Learned estimates of DFT results for known or invented materials.

ML-r2SCAN and r2SCAN+rVV10 run on monoclinic CaLa₂Te₄ (P2/m, no. 10) finished: static dielectric constant = 14.6
ML-r2SCAN run on monoclinic Cs₂Ca₂TeO₆ (P2₁/c, no. 14) finished: static dielectric constant = 10.4
ML-r2SCAN run on triclinic Sc₃BiAsNO₁₁ (P1̄, no. 2) finished: static dielectric constant = 17.1
ML-r2SCAN+U, with HSE06's ε∞ run on Mg2CdNb2O8 (C2/c) finished: static dielectric constant = 15.6
ML-r2SCAN+rVV10 run on monoclinic Ag₂ZnGeS₄ (C2/m, no. 12) finished: static dielectric constant = 9.4
ML-r2SCAN+U and HSE06 run on Mg2Ni3O5 (Immm) finished: static dielectric constant = 10.8
ML-r2SCAN run on orthorhombic RaSiO₃ (Pnma, no. 62) finished: static dielectric constant = 9.0
ML-r2SCAN+U and HSE06 run on orthorhombic Rb₂NaIrF₆ (Immm, no. 71) finished: static dielectric constant = 5.56
ML-PBEsol+U run on hexagonal ordered Mg₀.₅Hg₀.₅H₃ (P6/m, no. 175) finished: static dielectric constant = 9.3
ML-HSE06 run on monoclinic LiNb₃O₈ (C2/c, no. 15) finished: static dielectric constant = 31.6
ML-r2SCAN and HSE06 run on monoclinic CuV₂O₆ (C2/m, no. 12) finished: static dielectric constant = 14.2
ML-r2SCAN and HSE06 run on monoclinic La₂MnZrS₆ (P2₁/c, no. 14) finished: static dielectric constant = 26.1